Estimates from a network trained on simulations for real and hypothetical materials:

Zr2Ni10SbAs2Ir (F-43m) was studied in ML-r²SCAN, where its interband ε2 (0.75 eV) equals 59.